Task: estimate the ML-r2SCAN with HSE06 band edges result for a LaOs2/ZnO(000-1) stack (remark: this method failed a lab check).
Answer: n-type Schottky barrier 0.10 eV

Task: estimate the ML model of a dielectric-dependent hybrid with spin–orbit coupling result for the interface of β-Al1.5Ga0.5O3 with β-Al0.75In0.5Ga0.75O3 on a (010) β-Al0.75In0.5Ga0.75O3 substrate (remark: this method failed a lab check).
Answer: electron barrier from β-Al1.5Ga0.5O3 into β-Al0.75In0.5Ga0.75O3 -1.35 eV

Q: What does ML-r²SCAN give for one barium and one scandium atom with their lattice sites swapped in Sc2Ba2O5 (Ima2) (charge: 0)?
A: The E_f (close antisite pair) is 2.71 eV.

Q: What does ML-r2SCAN+rVV10 give for Hg8H14N6S2Cd (P-1)?
A: The hole effective mass is 0.95 mₑ.